MgAlSbTe [Cm]
functional: ML-DFT (r2SCAN)
r2SCAN high-frequency relative permittivity: 7.3

CoAl2Se4 [I-42m]
functional: ML-DFT (r2SCAN)
ion-clamped dielectric constant: 6.0

CoVO3 [P-1]
functional: ML-HSE06, on the structure from r2SCAN+U
ion-clamped dielectric constant: 5.8

TlCuPuS3 [Cmcm]
functional: ML-DFT (r2SCAN)
r2SCAN high-frequency relative permittivity: 9

CaNH [R3m]
functional: ML-DFT (r2SCAN)
r2SCAN high-frequency relative permittivity: 4.1

Ba3Te4O11 [P-1]
functional: ML-r2SCANh
ion-clamped dielectric constant: 3.5

LaPdSbO6 [P-31c]
functional: ML-hybrid DFT (HSE06)
ion-clamped dielectric constant: 4.5

PaHTe2 [R3m]
functional: ML-DFT (r2SCAN)
ion-clamped dielectric constant: 12

BaGd2Al2O7 [I4/mmm]
functional: ML-r2SCAN and HSE06
ion-clamped dielectric constant: 3.9

C7H4O2ClF [P-1]
functional: ML-hybrid DFT (HSE06)
ion-clamped dielectric constant: 2.8

Cs2HgGeSe4 [I-42m]
functional: ML-DFT (r2SCAN)
r2SCAN high-frequency relative permittivity: 5.1

Ra5Sb2O2 [Cc]
functional: ML-DFT (r2SCAN)
r2SCAN high-frequency relative permittivity: 7.1

Li2Sr2Ca2Ge2S4Se3 [R-3m]
functional: ML-DFT (r2SCAN)
ion-clamped dielectric constant: 6.6

NaGdP4O12 [P2]
functional: ML-hybrid DFT (HSE06)
ion-clamped dielectric constant: 2.5

SrHCl [P4/nmm]
functional: ML-DFT (r2SCAN)
ion-clamped dielectric constant: 3.3

CuCdAlTe3 [I-42d]
functional: ML-DFT (r2SCAN)
ion-clamped dielectric constant: 8

Li3CuNb4O12 [P1]
functional: ML-DFT (r2SCAN)
ion-clamped dielectric constant: 5.9

SnZr3O8 [Immm]
functional: ML-DFT (r2SCAN)
ion-clamped dielectric constant: 4.6

SrS2O7 [R-3m]
functional: ML-hybrid DFT (HSE06)
ion-clamped dielectric constant: 2.0

Ca4CePuO8 [Pbam]
functional: ML-DFT (r2SCAN)
r2SCAN high-frequency relative permittivity: 4.0

Sr3Fe3TaSi2O14 [P321]
functional: ML-r2SCAN+U and HSE06
ion-clamped dielectric constant: 3.5

Na3PO2S2 [Pbca]
functional: ML-hybrid DFT (HSE06)
ion-clamped dielectric constant: 2.9

Sb4B4O11F2 [P1]
functional: ML-r2SCAN and HSE06
ion-clamped dielectric constant: 3.2

C12H13BrO3 [P2_1]
functional: ML-DFT (r2SCAN)
r2SCAN high-frequency relative permittivity: 2.8